formula; space group; method; E_f [eV per atom]
Y2Rh4Cu2B; I4/mmm; ML-DFT-r2SCAN; -0.64
K3Se5; P-1, no. 2; ML-r2SCAN+rVV10; -0.87
CaPt2IrGa4; R-3m; ML-DFT-r2SCAN; -0.67
HfCu7As2; I4/mmm; ML-DFT-r2SCAN; -0.12
Mn6As5S; C2/m, no. 12; ML-r2SCAN+rVV10; -0.53
GaScTeO6; P312, no. 149; ML-DFT-r2SCAN; -2.13
YNiPd11; C2/m; ML-DFT-r2SCAN; -0.24
Zr4NClAg4; P-1, no. 2; ML-r2SCAN+rVV10; -0.70